Machine-learning estimates, not calculations

With ML-predicted HSE06, we obtain for Mo at a site normally held by Al immediately neighbouring C at a site normally held by O in theta-Al2O3 in C2/m a binding energy (positive if they attract) (C_O(+2) + Mo_Al(+1) → C_O–Mo_Al(+3)) of 0.29 eV.

Calculations on yttrium replacing a gallium atom beside substitutional barium on the gallium sublattice in wurtzite GaN in P63mc with surrogate HSE06 (remark: shallow levels aren't counted) yield a location of ε(0/-1) above the valence band edge of 1.06 eV.

With ML-predicted r2SCAN, we obtain for Ru_int(+2) in HfO2 (polar orthorhombic) a migration barrier of 3.05 eV.

With surrogate HSE06, we obtain for the nearest-neighbour pair of the Ni interstitial and the Sr_Ga substitutional defect in zinc-blende GaAs (remark: shallow levels aren't counted) a location of ε(0/-1) above the valence band edge of 0.55 eV.

Calculations on W atom at an interstitial site with charge +3 in ZrO2 (monoclinic) with surrogate HSE06 yield a rate-limiting migration barrier of 2.66 eV.

With ML-estimated HSE06, we obtain for tellurium at a silicon site next to a copper interstitial in diamond cubic Si in Fd-3m (remark: shallow levels aren't counted) a E(+2/+1) − E_VBM of 0.32 eV.

Calculations on interstitial Ta in the -1 charge state in SiC in P63mc (4H) with surrogate r2SCAN yield a migration barrier of 2.43 eV.

With ML-estimated HSE06, we obtain for the As interstitial, q = -1 in bixbyite Sc2O3 a rate-limiting migration barrier of 1.15 eV.